Y2AgIn (P4/mmm); ML-r²SCAN; ρ × λ (worst axis) 18.3 ×10⁻¹⁶ Ω m²